These calculated values have been blurred a little, so none is exact.

Next is tetragonal InGaSb2 (112) [zincblende (110)] on top of cubic Y2O3 (110), where approximate r²SCAN+rVV10 with HSE06 band edges puts the conduction band offset E_c(InGaSb2) − E_c(Y2O3) at -2.44 eV.
Turning to L-Mg2NF (001) on top of tetragonal GeO2 (100), the approximate r²SCAN+rVV10 with HSE06 band edges conduction band offset E_c(Mg2NF) − E_c(GeO2) amounts to about 3.68 eV.
Next is cubic C (111) on top of half-Heusler YPtSb (110), where approximate r²SCAN+rVV10 with HSE06 band edges puts the conduction band offset E_c(C) − E_c(YPtSb) at 3.42 eV.
According to approximate r²SCAN+rVV10 with HSE06 band edges, the conduction band offset E_c(ZnAl2S4) − E_c(Ca2Nb2O7) for spinel ZnAl2S4 (110) on top of pyrochlore Ca2Nb2O7 (110) equals -0.09 eV.
Within the approximate r²SCAN+rVV10 with HSE06 band edges approximation, the conduction band offset E_c(Bi2Sn2O7) − E_c(ScPtSb) for cubic Bi2Sn2O7 (110) on top of cubic ScPtSb (110) takes the value -0.5 eV.
Note that the approximate r²SCAN+rVV10 with HSE06 band edges conduction band offset E_c(Ge2Sb2Te5) − E_c(SrO) for trigonal Ge2Sb2Te5 (0001) on top of cubic SrO (100) is about -3.9 eV.
Going by approximate r²SCAN+rVV10 with HSE06 band edges, the conduction band offset E_c(BP) − E_c(DyNiSb) for cubic BP (110) on top of half-Heusler DyNiSb (110) (remark: 4f levels left out) should be about 0.77 eV.
